Estimates from a network trained on simulations (not simulated directly)

monoclinic SnLi4SiO6 (C2, monoclinic) | ML-DFT-r2SCAN | estimated lowest direct bandgap including spin-orbit interaction: 5.11 eV
monoclinic GaMg8Si2 (C2/m, monoclinic) | ML-DFT-r2SCAN | electronic density of states at the Fermi level N(EF): 0.284 per eV per atom
monoclinic Mg5Al7P7Pd3Ru14 (P2, monoclinic) | ML-DFT-r2SCAN | volume per atom: 14.3 A^3/atom
Co6IrSb (P4/mbm) | ML-DFT-r2SCAN | unscreened plasma energy of the conduction electrons: 4.74 eV